Surrogate-model predictions

| Formula | Theory | Remark | Work of separation [J/m²] |
|---|---|---|---|
| film of tetragonal Zr3Ge(100) on cubic KNiF3(100) | ML-estimated r2SCAN+rVV10 | this method failed a lab check: work of separation | 1.4 |
| film of tetragonal Ir3Si(001) on L12 NbRh3(100) | ML-estimated r2SCAN+rVV10 | - | 7.2 |
| film of rhombohedral HgIn(01-12) on orthorhombic TiGe2(010) | ML-estimated r2SCAN+rVV10 | - | 1.3 |
| film of monoclinic ZrTe3(001) on orthorhombic Nb2C(100) | ML-estimated r2SCAN+rVV10 | - | 2.2 |
| film of tetragonal TaO2(100) on cubic Ba3SnO(111) | ML-estimated r2SCAN+rVV10 | - | 1.3 |
| film of cubic LaPb3(100) on D03 LaMg3(100) | ML-estimated r2SCAN+rVV10 | - | 1.6 |
| Pnma ZrGe(010) on Im-3m Ta(110) | ML-estimated r2SCAN+rVV10 | - | 3.6 |
| zircon-type ZrSiO4(101) covered by Sr(001) | ML-estimated r2SCAN+rVV10 | this method failed a lab check: a work of adhesion's change between two substrates | 1.4 |
| film of tetragonal FePt(100) on orthorhombic La3TaO7(001) | ML-estimated r2SCAN+rVV10 | this method failed a lab check: work of separation | 2.1 |
| film of α-Al(110) on tetragonal CdSnP2(100) | ML-estimated r2SCAN+rVV10 | this method failed a lab check: work of separation | 1.2 |
| film of orthorhombic CaCl2(100) on trigonal SrZn2As2(10-11) | ML-estimated r2SCAN+rVV10 | - | 0.3 |
| film of tetragonal NbAs(103) on tetragonal TiAl3(112) | ML-estimated r2SCAN+rVV10 | - | 2.5 |
| film of tetragonal NbP(001) on tetragonal TiAlN2(001) [rock salt (100)] | ML-estimated r2SCAN+rVV10 | - | 3 |
| R-3m KErTe2(10-14) on F-43m CdTe(110) | ML-estimated r2SCAN+rVV10 | - | 0.5 |
| film of cubic MgAu(111) on trigonal CaMg2N2(0001) | ML-estimated r2SCAN+rVV10 | this method failed a lab check: work of separation | 1.2 |
| film of tetragonal ZrS(001) on cubic SrTe(100) | ML-estimated r2SCAN+rVV10 | this method failed a lab check: work of separation | 0.4 |
| P63/mcm Hf5Ge3(10-10) on F-43m CdTe(110) | ML-estimated r2SCAN+rVV10 | this method failed a lab check: work of separation | 1.8 |
| film of hexagonal BaAgP(10-10) on SiC(100) [F-43m] | ML-estimated r2SCAN+rVV10 | - | 2.8 |
| TiSi2(111) (C54 type) covered by AgMg(110) | ML-estimated r2SCAN+rVV10 | this method has passed no lab check, and failed one on pairs that react | 1.6 |
| film of orthorhombic TcP3(100) on antiperovskite K3OI(100) | ML-estimated r2SCAN+rVV10 | - | 0.7 |
| Pm-3n V3Sb(111) on P63/mmc Ru(0001) | ML-estimated r2SCAN+rVV10 | - | 5.2 |
| film of orthorhombic FeAl6(111) on trirutile Bi2MgO6(100) | ML-estimated r2SCAN+rVV10 | this method failed a lab check: work of separation | 5.7 |
| film of α-CdP2(100) on orthorhombic perovskite NaMgF3(101) | ML-estimated r2SCAN+rVV10 | - | 0.5 |
| film of rhombohedral GaF3(01-12) on hexagonal GaN(10-10) | ML-estimated r2SCAN+rVV10 | - | 1.1 |